Predictions of a model fitted to DFT for possibly hypothetical materials (not calculations):

PrAlO3 [P21/c, no. 14] by ML-r2SCAN, quasi-harmonic to first order -> mean linear thermal expansion at 300 K by r2SCAN 7.0 10⁻⁶/K
Ga3ScN4 [Cm, no. 8] by ML-DFT (r2SCAN) -> mean linear thermal expansion at 300 K 3.8 ppm/K
NbRuLa [P4/nmm, no. 129] by ML-r2SCAN, quasi-harmonic to first order -> mean linear thermal expansion at 300 K by r2SCAN 7.4 10⁻⁶/K
Zr6FeGa2 [P-62m] by ML-r2SCAN, quasi-harmonic to first order -> mean linear thermal expansion at 300 K by r2SCAN 9.3 10⁻⁶/K
Ti3MoC4 [P4/mmm, no. 123] by ML-r2SCAN, quasi-harmonic to first order -> mean linear thermal expansion at 300 K by r2SCAN 6.5 10⁻⁶/K
Ru3PtO8 [Immm, no. 71] by ML-DFT (r2SCAN) -> mean linear thermal expansion at 300 K 4.1 ppm/K
Sr9Fe2B3N11 [P-6m2, no. 187] by ML-DFT (r2SCAN) -> mean linear thermal expansion at 300 K 11.3 ppm/K
elpasolite Cs2KCrF6 by ML-r2SCAN, quasi-harmonic to first order -> mean linear thermal expansion at 300 K by r2SCAN 25.7 10⁻⁶/K
Ba4S6O19 [I23, no. 197] by ML-r2SCAN, quasi-harmonic to first order -> mean linear thermal expansion at 300 K by r2SCAN 17.8 10⁻⁶/K
MnGaO2 [P-31c] by ML-DFT (r2SCAN) -> mean linear thermal expansion at 300 K 11.1 ppm/K
PSb [R3m] by ML-r2SCAN+rVV10, quasi-harmonic to first order -> mean linear thermal expansion at 300 K by r2SCAN 11.2 10⁻⁶/K
DyCuCd [P-62m, no. 189] by ML-r2SCAN, quasi-harmonic to first order -> mean linear thermal expansion at 300 K by r2SCAN 15.1 10⁻⁶/K
Ta3WNS [P42/mmc, no. 131] by ML-r2SCAN, quasi-harmonic to first order -> mean linear thermal expansion at 300 K by r2SCAN 6.2 10⁻⁶/K
Y3Pd2Ag [Cmmm, no. 65] by ML-r2SCAN, quasi-harmonic to first order -> mean linear thermal expansion at 300 K by r2SCAN 13.2 10⁻⁶/K
Ir4Pt3Rh2W6 [C2/c, no. 15] by ML-DFT (r2SCAN) -> mean linear thermal expansion at 300 K 6.3 ppm/K
TiTc3 [Fm-3m, no. 225] by ML-DFT (r2SCAN) -> mean linear thermal expansion at 300 K 6.3 ppm/K
SrLi4Co4O13 [P-1] by ML-r2SCAN+U -> mean linear thermal expansion at 300 K 14.7 ppm/K
Y4Mg2C [Cmmm, no. 65] by ML-r2SCAN, quasi-harmonic to first order -> mean linear thermal expansion at 300 K by r2SCAN 10.5 10⁻⁶/K
SmCuIn2 [Cmcm, no. 63] by ML-r2SCAN, quasi-harmonic to first order -> mean linear thermal expansion at 300 K by r2SCAN 16.1 10⁻⁶/K
Ti5VBe2B10 [P2/m, no. 10] by ML-r2SCAN, quasi-harmonic to first order -> mean linear thermal expansion at 300 K by r2SCAN 5.7 10⁻⁶/K
BaCrMoTe4 [Pmma] by ML-r2SCAN, quasi-harmonic to first order -> mean linear thermal expansion at 300 K by r2SCAN 15.3 10⁻⁶/K
Be6ZrO8 [I-42m, no. 121] by ML-r2SCAN, quasi-harmonic to first order -> mean linear thermal expansion at 300 K by r2SCAN 5.4 10⁻⁶/K
CeTi3O8 [P1, no. 1] by ML-DFT (r2SCAN) -> mean linear thermal expansion at 300 K 7.6 ppm/K
GaSnSb [P63mc] by ML-DFT (r2SCAN) -> mean linear thermal expansion at 300 K 8.8 ppm/K